Estimated by a model fitted to DFT

With ML-predicted r²SCAN+rVV10, we obtain for P63/mcm Hf5Ge3(10-10) on I-42d ZnSnP2(110) (remark: this method failed a lab check: work of separation) an ideal work of separation of 2.8 J m-2.
Calculations on the Pd (111)/Bi2Te2Se (0001) interface with ML-predicted r²SCAN+rVV10 (remark: this method failed a lab check: work of separation) yield an ideal work of separation of 1.6 J m-2.
Calculations on a film of Ce (111) on Hf-terminated SrHfO3 (101) with ML-predicted r²SCAN+rVV10 (remark: this method failed a lab check: a work of adhesion's change between two substrates) yield an ideal work of separation of 1.8 J m-2.
Calculations on the TaN (10-11) [P-62m]/HfB12 (100) interface with ML-predicted r²SCAN+rVV10 yield an ideal work of separation of 3.5 J m-2.